# A fitted model's guesses for known or invented materials (not first-principles results)

ML-r²SCAN+rVV10 gives amorphous Sn83Al11Ga6 oxide (remark: a learned potential made the glass) an energy of formation of -1.88 eV atom⁻¹.
ML-r2SCAN gives glassy Co0.52B0.48 (remark: a learned potential made the glass) an energy of formation of -0.05 eV atom⁻¹.
ML-r²SCAN+rVV10 gives glassy Zn0.5Sn0.35W0.15O1.65 (remark: a learned potential made the glass) an energy of formation of -1.79 eV atom⁻¹.
ML-r²SCAN+rVV10 predicts that glassy Si0.76Sr0.19Y0.05O1.79 (remark: a learned potential made the glass) has an energy of formation of -3.10 eV atom⁻¹.
ML-r²SCAN+rVV10 gives glassy Mg0.57Zn0.3In0.13O1.06 (remark: a learned potential made the glass) an energy of formation of -2.26 eV atom⁻¹.
ML-r²SCAN+rVV10 predicts that glassy Ta0.64Hf0.19Zr0.17O2.32 (remark: a learned potential made the glass) has an energy of formation of -3.25 eV atom⁻¹.
ML-r²SCAN+rVV10 gives glassy Te0.53S0.43Ge0.04 (remark: a learned potential made the glass) an energy of formation of 0.10 eV atom⁻¹.
ML-r²SCAN+rVV10 predicts that amorphous Ca57Nb33Si10 oxide (remark: a learned potential made the glass) has an energy of formation of -3.16 eV atom⁻¹.
ML-r²SCAN+rVV10 predicts that amorphous Hf51Al42Si7 oxide (remark: a learned potential made the glass) has an energy of formation of -3.47 eV atom⁻¹.
ML-r²SCAN+rVV10 gives glassy Hf0.88Sc0.12O1.94 (remark: a learned potential made the glass) an energy of formation of -3.75 eV atom⁻¹.
ML-r²SCAN+rVV10 predicts that amorphous Hf72Cu28 oxide (remark: a learned potential made the glass) has an energy of formation of -3.23 eV atom⁻¹.
ML-r²SCAN+rVV10 gives glassy silicon bismuth oxynitride (Si0.76Bi0.24O1.253N0.418) (remark: a learned potential made the glass) an energy of formation of -2.16 eV atom⁻¹.
ML-r²SCAN+rVV10 predicts that glassy Ti0.46Y0.45B0.09O1.73 (remark: a learned potential made the glass) has an energy of formation of -3.54 eV atom⁻¹.
ML-r²SCAN+rVV10 gives glassy silicon boron oxynitride (Si0.71B0.29O1.172N0.456) (remark: a learned potential made the glass) an energy of formation of -2.24 eV atom⁻¹.
ML-r²SCAN+rVV10 gives amorphous Co64La21Al10Zr5 oxide (remark: a learned potential made the glass) an energy of formation of -2.47 eV atom⁻¹.
ML-r²SCAN+rVV10 predicts that glassy Sn0.72Ti0.28Ox (remark: a learned potential made the glass) has an energy of formation of -2.18 eV atom⁻¹.
ML-r²SCAN+rVV10 predicts that glassy Ca0.49Si0.3Hf0.21O1.51 (remark: a learned potential made the glass) has an energy of formation of -3.35 eV atom⁻¹.
ML-r²SCAN+rVV10 gives amorphous Sr78Ni22 oxide (remark: a learned potential made the glass) an energy of formation of -2.59 eV atom⁻¹.
ML-r²SCAN+rVV10 gives amorphous Fe73Lu16Ti11 oxynitride with 62% N (remark: a learned potential made the glass) an energy of formation of -1.21 eV atom⁻¹.
ML-r2SCAN gives melt-quenched amorphous Co0.61Sn0.27P0.12 (remark: a learned potential made the glass) an energy of formation of 0.10 eV atom⁻¹.
ML-r²SCAN+rVV10 gives glassy Nb0.75Hf0.2La0.05O2.35 (remark: a learned potential made the glass) an energy of formation of -3.06 eV atom⁻¹.
ML-r²SCAN+rVV10 predicts that glassy yttrium tungsten zirconium oxynitride (Y0.42W0.31Zr0.27O0.268N1.221) (remark: a learned potential made the glass) has an energy of formation of -1.84 eV atom⁻¹.
ML-r2SCAN predicts that melt-quenched amorphous Co0.37Hf0.24Zn0.23B0.16 (remark: a learned potential made the glass) has an energy of formation of -0.14 eV atom⁻¹.
ML-r²SCAN+rVV10 gives glassy Se0.38Ge0.34Ga0.28 (remark: a learned potential made the glass) an energy of formation of -0.27 eV atom⁻¹.